Output of a DFT surrogate for known or invented materials (not simulated directly).

Crystal, Space group, Functional, Result
Ce2GeAt2, P-3m1, ML-r2SCAN+rVV10 shifted to the HSE06 gap, refractive index at 589 nm (across c) 2.7
Cs2GeO4, I4/mmm, ML-r2SCAN shifted to the HSE06 gap, refractive index at 589 nm 1.7
AlYAu4, Amm2, ML-r2SCAN, permittivity at 633 nm (ε1) -7
SnP2S6, R3, ML-r2SCAN+rVV10, electron mass (in the ab plane) 0.4 m_e
Na8OsO6, P-1, ML-r2SCAN, vibrational free energy (1000 K) -270 meV/atom
Ti3CSb, Cmcm, ML-r2SCAN, interband ε2 (5 eV) 11
Nb2Zr4O9, C2, ML-r2SCAN+U, volume 13 Å³/atom
Li7Co4AgO8, P-3m1, ML-r2SCAN+U and HSE06, refractive index 2.0
rhombohedral Al2O3(01-12) with a rhombohedral IrF3(01-12) overlayer, -, ML-r2SCAN+rVV10 with HSE06 band edges, conduction offset (film less substrate) -3.1 eV
P42/mnm TaO2(100) on C2/c LuNbO4(010), -, ML-r2SCAN+rVV10, shortest distance across 2.0 Å
MgCa2SnN, I-4m2, ML-r2SCAN+rVV10, wavelength (dip in reflectance) 584 nm
Ca3Cd3PdO8, R-3m, ML-r2SCAN, electron mass (in the ab plane) 0.8 m_e